In place of calculations or measurements, all entries below give a machine-learned model's estimate of what the named method would yield. Some random noise has been added.

In this work, the E_b (neutral defects, positive if bound) for the (Al_i–Mo_Si) defect complex in diamond cubic elemental silicon at the ML-predicted HSE06 level is about 2.30 eV.
In the case of the Ta_i-Cr_i associate in α-Ge, the binding energy (positive if they attract) (between neutral defects) from ML-predicted HSE06 is 1.9 eV.
For a system consisting of the niobium interstitial bound to a complex of one vacancy and three Sn on adjoining lattice sites in diamond cubic Si (Fd-3m, no. 227) (remark: all defects neutral), the ML-predicted HSE06 interstitial trapping energy is about 1.8 eV.
Estimated association energy for neutral defects (positive means attraction) for Y at a substitutional site complexed with B at a substitutional site in Si-I (ML-predicted HSE06): about 1.3 eV.
With the ML-predicted HSE06 functional, the binding energy of the complex (neutral defects, energy cost of separating the pair) for the Sr_Si–B_i complex in diamond cubic Si works out to about 3.3 eV.
Question: For the Sc–Ta complex (Sc_i–Ta_i) in diamond cubic silicon, what is the E_b (neutral defects, positive if bound) in ML-predicted HSE06? Answer: 1.3 eV.
